Learned estimates of DFT results (not first-principles results).

Within ML-r2SCAN meta-GGA, Cd2TeSe (P-4m2) is found to have an infrared intensity sum of 584 km/mol.

layered perovskite Ca3Ti2O7 was studied in ML-r2SCAN meta-GGA, where its infrared intensity sum equals 19876 km/mol.

Within ML-r2SCAN meta-GGA, K12Sr2Cd3TeO14 (R-3, #148) is found to have an infrared intensity sum of 11330 km/mol.

Ge2Rh2SeS4 (P21) was studied in ML-r2SCAN meta-GGA, where its infrared intensity sum equals 1473 km/mol.

CdRhF6 (R-3) was studied in ML-r2SCAN and HSE06, where its infrared intensity sum equals 2116 km/mol.

Within ML-r2SCAN and HSE06, LiAl2RhO6 (P-1, #2) is found to have an infrared intensity sum of 10131 km/mol.

Within ML-r2SCAN+rVV10 and r2SCAN, RbK2UCl6 (R3, #146) is found to have an infrared intensity sum of 1211 km/mol.

InSiTe3 (P-31m) was studied in ML-r2SCAN+rVV10 and r2SCAN, where its infrared intensity sum equals 1015 km/mol.

Within ML-r2SCAN meta-GGA, Sr3Ca2Hf2ZnO10 (C2/c, #15) is found to have an infrared intensity sum of 14010 km/mol.

Within ML-r2SCAN meta-GGA, BaZn2F6 (C2/m, #12) is found to have an infrared intensity sum of 1816 km/mol.

MgCaS2 (R3m) was studied in ML-r2SCAN+rVV10 and r2SCAN, where its infrared intensity sum equals 1875 km/mol.

SrSc2TiO6 (R3, #146) was studied in ML-r2SCAN meta-GGA, where its infrared intensity sum equals 12547 km/mol.